# Predictions of a model fitted to DFT (not calculations)

compound; space group; system; theory; result
Rb2Pr2MgTl2Te12; P-1; at 300 K; ML-r2SCAN+rVV10; phonon thermal conductivity of the isotopically pure crystal 0.4 W/m-K
silver tin selenide Ag3SnSe4; I-42m; -; ML-r2SCAN+rVV10; estimated band gap E_g 0.0 eV
Pt4Si3As; P21; (10-1) surface; ML-PBEsol; vacuum work function 4.9 eV
intermetallic Ta4Zn2Mo; Imma; -; ML-r2SCAN; compression modulus 190 GPa